Approximate values from a learned model for known or invented materials (not calculations):

We ran ML-r2SCAN+rVV10 with HSE06 band edges on AcH2 (110)/RbDyS2 (10-11), coincidence cell 3 (remark: this method failed a lab check; 4f levels left out) and found that its barrier height ΦBp is 3.09 eV.
We ran ML-r2SCAN+rVV10 with HSE06 band edges on Immm V3B4(110) on P-4m2 AlInAs2(100) [zincblende (110)] (remark: this method failed a lab check) and found that its barrier height ΦBp is 1.03 eV.
When Er (10-10)/Mg4Nb2O9 (0001) is calculated with ML-r2SCAN+rVV10 with HSE06 band edges (remark: this method failed a lab check; 4f levels left out), the barrier height ΦBp is 4.80 eV.
We ran ML-r2SCAN+rVV10 with HSE06 band edges on Im-3m Fe(110) on Fm-3m BaF2(111) (remark: this method failed a lab check) and found that its barrier height ΦBp is 6.15 eV.
We ran ML-r2SCAN+rVV10 with HSE06 band edges on P6/mmm YSi2(10-10) on Fm-3m PbS(100) (remark: this method failed a lab check) and found that its barrier height ΦBp is 0.38 eV.
When Cu2SnTe3 (121)/ScAl3N4 (010) [wurtzite (11-20)] is calculated with ML-r2SCAN+rVV10 with HSE06 band edges (remark: this method failed a lab check), the barrier height ΦBp is 2.47 eV.
When Ag (111)/TlBiS2 (10-14), coincidence cell 2 is calculated with ML-r2SCAN+rVV10 with HSE06 band edges (remark: this method failed a lab check), the barrier height ΦBp is 0.80 eV.
We ran ML-r2SCAN+rVV10 with HSE06 band edges on Pt2Si3 (0001)/hexagonal ZnS (10-10) [4H polytype] (remark: this method failed a lab check) and found that its barrier height ΦBp is 1.81 eV.
We ran ML-r2SCAN+rVV10 with HSE06 band edges on Cr (110)/Nb2Se9 (010) (remark: this method failed a lab check) and found that its barrier height ΦBp is 0.57 eV.
When Cmcm ScSi(010) on Cmcm Ta3N5(001) is calculated with ML-r2SCAN+rVV10 with HSE06 band edges (remark: this method failed a lab check), the barrier height ΦBp is 2.10 eV.
We ran ML-r2SCAN+rVV10 with HSE06 band edges on PdCu3 (110)/Cu2MgSiSe4 (010) (remark: this method failed a lab check) and found that its barrier height ΦBp is 1.12 eV.
We ran ML-r2SCAN+rVV10 with HSE06 band edges on cubic La (111)/Al5C3N (0001) (remark: this method failed a lab check) and found that its barrier height ΦBp is 1.96 eV.
We ran ML-r2SCAN+rVV10 with HSE06 band edges on Fm-3m ThSe(100) on Fm-3m CaO(100) (remark: this method failed a lab check) and found that its barrier height ΦBp is 4.28 eV.
We ran ML-r2SCAN+rVV10 with HSE06 band edges on I4/mmm ZrAl3(101) on F-43m TiPtGe(110) (remark: this method failed a lab check) and found that its barrier height ΦBp is 0.63 eV.
We ran ML-r2SCAN+rVV10 with HSE06 band edges on Ti (10-10)/BiGaO3 (001), coincidence cell 2 (remark: this method failed a lab check) and found that its barrier height ΦBp is 2.44 eV.
We ran ML-r2SCAN+rVV10 with HSE06 band edges on Zn (0001)/Er2O2Se (01-11) (remark: this method failed a lab check; 4f levels left out) and found that its barrier height ΦBp is 1.72 eV.